Subject: HIr ML-estimated bulk modulus
Hi, the value is 240 GPa.
Table 1. Selected properties of RbSiH5. ML-estimated bulk modulus: 14 GPa